These calculated values have been blurred a little, so none is exact.

If approximate HSE06 hybrid DFT is used for Al substituting for Ge or Si at the Ge/Si(110) heterointerface (1.59 x 10^14 cm^-2), the resulting transfer energy from bulk Si to bulk Ge is -0.70 eV.
In the approximate HSE06 hybrid DFT description of the complex formed by Ta at the Sn position and a vacancy on the O sublattice (TaSn–VO) in rutile SnO2 (P4_2/mnm, No. 136), the complex binding energy for neutral pair from neutral constituents (positive = bound) is -0.47 eV.
Question: For MoTeSe/GeSe bilayer, what is the conduction-band offset (MoTeSe minus GeSe) in approximate r2SCAN+rVV10 with HSE06 band edges? Answer: about -1.0 eV.
We consider the complex formed by Cu at the Zn position and F at the O position (CuZn–FO) in wurtzite ZnO, for which the approximate HSE06 hybrid DFT complex binding energy for neutral pair from neutral constituents (positive = bound) is about 0.5 eV.
For the complex formed by Mg at the Ga position and the H interstitial (Mg_Ga–H_i) in zinc-blende GaAs (F-43m, No. 216), approximate HSE06 hybrid DFT gives the complex binding energy for neutral pair from neutral constituents (positive = bound) as 1.75 eV.
For La at the Zr position (LaZr) in monoclinic ZrO2 (P2_1/c, No. 14) (remark: the host may rearrange around La_Zr(+1)), approximate HSE06 hybrid DFT gives the donor ionization energy (+1/0) as about 4.6 eV.
For the donor ionization energy (+1/0) for the complex formed by F at the O position and Ti at the Mg position (FO–TiMg) in rock-salt MgO, the approximate HSE06 hybrid DFT value is 0.41 eV.
For the junction between GaSb and AlAs0.25Sb0.75, pseudomorphic on GaSb(001), the approximate HSE06 with spin–orbit coupling conduction-band offset (AlAs0.25Sb0.75 minus GaSb) is 0.5 eV.
In this work, the work of separation for a TaO2(100) [P4_2/mnm]/TiAl3(101) [I4/mmm] stack at the approximate r2SCAN+rVV10 level is 2.01 J/m².
This section concerns Ga migration by the interstitial mechanism in SiO2 (P3221, α-quartz, charge +3), whose upper limit on E_mig for 3D diffusion in approximate r2SCAN meta-GGA is about 1.40 eV.
Next is migration of the Cl_O–V_O pair in Y2O3 (Ia-3, No. 206, bixbyite, +1 charge state) (remark: At the highest saddle the closed shell isn't the lowest electronic state; If the spin changes on the way, to 2 unpaired electrons, the barrier in r2SCAN could be as low as 2.29 eV), where approximate r2SCAN meta-GGA puts the E_mig for 3D diffusion at 2.58 eV.
Checked the approximate r2SCAN meta-GGA conduction-band offset (Si0.5Ge0.5 minus Si) for the interface of Si0.5Ge0.5 on Si(111) (remark: the alloy is an ordered stand-in) and got -0.01 eV.
For Ge on In's site next to Ti on In's site in bixbyite In2O3 (Ia-3), we find the approximate HSE06 hybrid DFT complex binding energy for neutral pair from neutral constituents (positive = bound) to be about -0.44 eV.
The E_mig along [0 0 1] obtained with approximate HSE06 hybrid DFT for Ar migration by the interstitial mechanism in ZrSiO4 (I41/amd, zircon-type, charge 0) (remark: In r2SCAN a form with the displaced host atom further from the guest, or the host further rearranged, lies up to 0.2 eV below the lowest compact form) is about 0.5 eV.
Within the approximate HSE06 hybrid DFT approximation, the E_mig along [0 0 1] for Cu diffusing interstitially in Si2N2O (Cmc2_1, No. 36, orthorhombic, neutral, unpaired electrons: 1) takes the value 0.14 eV.
